orthorhombic Al₄BaO₇ in Pmn2₁, Si_Al defect / ML-r2SCAN with HSE06 band edges (remark: further charges may be stable) / transition level above valence band (0/-1): 5.84 eV
monoclinic Zn₂As₂O₇ in C2/c, Li_Zn defect / ML-r2SCAN with HSE06 band edges (remark: further charges may be stable) / transition level above valence band (0/-1): 1.22 eV
orthorhombic SnGaZnAs₃ in P222₁, Mg_Ga defect / ML-HSE06 hybrid DFT (remark: further charges may be stable) / transition level above valence band (0/-1): 0.03 eV
tetragonal Al₂GeSe in P4̄m2, V_Al defect / ML-HSE06 hybrid DFT (remark: further charges may be stable) / transition level above valence band (0/-1): 0.73 eV